Approximate values from a learned model for real and hypothetical materials (not simulated directly)

When Sr2ScTiIr2 (P4/nmm, no. 129) is calculated with ML-r2SCAN, the imaginary dielectric function ε_2 (interband only) at 1.5 eV is 17.8.
We ran ML-r2SCAN+rVV10 on La9Ge2P4Se3 (Ima2, no. 46) and found that its energy of the lowest plasmon mode is 10.1 eV.
When Si0.25Ge0.75/GaAs0.75Sb0.25 on Si0.40625Ge0.59375(001) is calculated with ML-HSE06 with spin–orbit coupling, the predicted band gap of GaAs0.75Sb0.25 is 0.88 eV.
When a Mn(Mg) center in CaMgSi2O6 (C2/c, no. 15) (in the growth that favours it most) is calculated with ML-r2SCAN with HSE06 band edges (remark: further charges may be stable), the ΔE_f(q = +2) with the Fermi energy at the VBM is -4.49 eV.
When AlBe12 (I4/mmm, no. 139) is calculated with ML-r2SCAN, the reflectance at 633 nm is 55.4 %.
We ran ML-r2SCAN+rVV10 on YSc7Hg4Bi7Se (P4/mmm) and found that its predicted E_g (with SOC) is 0.00 eV.
When NaEuFe2NiH8 (Fmmm, no. 69) is calculated with ML-r2SCAN, the L* is 53.6.
When Ar (110) [Fm-3m] on La2Hf2O7 (110) [Fd-3m] is calculated with ML-r2SCAN+rVV10, the smallest cross-interface atomic separation is 3.26 angstrom.
We ran ML-r2SCAN on Bi6VO12 (R-3, no. 148) and found that its volume-specific absorption cross-section σ_abs/V of a small sphere in H₂O (700–1350 nm) is 4.07 μm²/μm³.
When Dy6InP2Se3 (C2/m, no. 12) is calculated with ML-r2SCAN, the DOS at E_F is 0.288 per eV per atom.
When CaV2Br6 (C2/m) is calculated with ML-r2SCAN+U+rVV10, the conduction-band density-of-states effective mass is 4.2 m₀.
When V6RhMo (Pm-3) is calculated with ML-r2SCAN, the imaginary dielectric function ε_2 (interband only) at 2 eV is 34.2.
When Ra3Mn2O7 (I4/mmm, no. 139) (at 300 K) is calculated with ML-r2SCAN+U, the c-axis lattice thermal conductivity is 2.59 W/(m·K).
When FeH10C10Bi2O2I (C2, no. 5) is calculated with ML-r2SCAN+rVV10, the transverse sound velocity is 1.42 km s⁻¹.
When SrNi4Mo6 (I-42m, no. 121) is calculated with ML-r2SCAN, the L* is 81.9.
When IrZr5 (F-43m, no. 216) is calculated with ML-r2SCAN, the cohesion energy is 6.33 eV per atom.